Surrogate-model predictions

ML-HSE06 gives S on N's site next to interstitial Fe in wurtzite GaN in P63mc (remark: shallow levels aren't counted) a thermodynamic charge transition level (+2/+1) from the valence band of 1.95 eV. surrogate HSE06 gives interstitial hydrogen paired with a sodium interstitial in quartz-type GeO2 (remark: shallow levels aren't counted) a thermodynamic +2/0 level above the valence band of 3.62 eV. surrogate HSE06 gives the nearest-neighbour configuration of one Na atom in an interstitial position and Ca substituting for Hf in monoclinic HfO2 (remark: shallow levels aren't counted) a transition level for +1/-1 relative to the VBM of 0.96 eV. ML-HSE06 predicts that Sn on C's site next to Zn on C's site in 4H-SiC in P63mc (remark: shallow levels aren't counted) has a transition level above valence band (0/-1) of 1.7 eV. estimated HSE06 gives a complex of C substituting for O and interstitial N in cubic Y2O3 in Ia-3 (remark: shallow levels aren't counted) a transition level above valence band (+5/+3) of 1.72 eV. estimated HSE06 predicts that the W_Zn-Li_i complex in cubic ZnSe (remark: shallow levels aren't counted) has a thermodynamic charge transition level (+2/+1) from the valence band of 1.12 eV. estimated HSE06 predicts that a complex of Ga in place of one O atom and substitutional N on the O sublattice in monoclinic ZrO2 in P21/c (remark: shallow levels aren't counted) has a +4/+2 charge-state transition energy above the VBM of 2.24 eV. estimated HSE06 predicts that a nearest-neighbor pair of an extra, interstitial oxygen atom and cadmium in place of one gallium atom in β-Ga2O3 (remark: shallow levels aren't counted) has a ε(0/-1) − E_V of 2.05 eV. ML-estimated HSE06 predicts that Si occupying one Sn site immediately neighbouring a single Zr atom replacing Sn in rutile SnO2 in P42/mnm (remark: shallow levels aren't counted) has a ε(+2/+1) above the valence band maximum of 0.03 eV. ML-estimated HSE06 gives Bi on C's site next to interstitial Na in diamond (C) (remark: shallow levels aren't counted) an energy of the +2/+1 transition above the valence band top of 2.14 eV. ML-predicted HSE06 predicts that a nearest-neighbor pair of Se substituting for O and Na substituting for Ga in InGaZnO4 in P2/m (an ordered alloy) (remark: shallow levels aren't counted) has a location of ε(-1/-2) above the valence band edge of 1.95 eV. estimated HSE06 gives a Co atom at an interstitial site beside N replacing an O atom in bixbyite In2O3 in Ia-3 (remark: shallow levels aren't counted) a position of the +2/+1 level above the VBM of 1.52 eV. ML-predicted HSE06 predicts that the 1NN complex of an empty O lattice site with substitutional Al on the Hf site in HfZrO4 in Pc (an ordered alloy) (remark: shallow levels aren't counted) has a -1/-3 level, VBM-referenced of 5.39 eV. estimated HSE06 gives a V_Ti vacancy beside a Ga_O substitution in tetragonal SrTiO3 in I4/mcm (remark: shallow levels aren't counted) a +3/+1 charge-state transition energy above the VBM of 1.25 eV. ML-predicted HSE06 gives a complex of an Ag_Si substitution and a Na atom at an interstitial site in c-Si (remark: shallow levels aren't counted) a transition level above valence band (-1/-2) of 1.14 eV. surrogate HSE06 gives Te at a site normally held by N and the Na interstitial on neighbouring sites in wurtzite AlN (remark: shallow levels aren't counted) a thermodynamic +3/+2 level above the valence band of 0.14 eV. estimated HSE06 gives a Be interstitial beside a S atom occupying a Ge site in alpha-Ge (remark: shallow levels aren't counted) an energy of the +2/0 transition above the valence band top of 0.35 eV. ML-HSE06 predicts that C in place of one Si atom next to Fe substituting for Si in beta-Si3N4 (remark: shallow levels aren't counted) has a -1/-2 level, VBM-referenced of 3.71 eV. ML-estimated HSE06 predicts that a single Na atom replacing Si immediately neighbouring a single K interstitial in alpha-quartz SiO2 in P3221 (remark: shallow levels aren't counted) has a location of ε(-1/-2) above the valence band edge of 3.81 eV. estimated HSE06 predicts that one Ti atom in place of a host Zr atom in the first coordination shell of Ga occupying one Zr site in zircon, ZrSiO4 (remark: shallow levels aren't counted) has a transition level above valence band (-2/-3) of 6.32 eV. surrogate HSE06 gives the first-neighbour pair formed by the Lu-on-Al substitution and a vacancy left by a missing Al atom in α-Al2O3 (remark: shallow levels aren't counted) a transition level above valence band (+2/+1) of 0.66 eV. estimated HSE06 predicts that the B_Al-Fe_Al pair in rhombohedral LaAlO3 in R-3c (remark: shallow levels aren't counted) has a (+1/0) level measured from the valence band maximum of 0.9 eV.